# Machine-learning estimates for real and hypothetical materials (not first-principles results)

formula	space group	theory	shear modulus of elasticity [GPa]
BaYCuTe2S	Cmcm	ML-r²SCAN+rVV10	30.5
RuTb₃Te₂	Immm	ML-r²SCAN+rVV10	33.4
WTaAlO₇	C2/m	ML-r²SCAN+rVV10	77
AgTl₂LiTe₂	Ibam	ML-r²SCAN+rVV10	10.7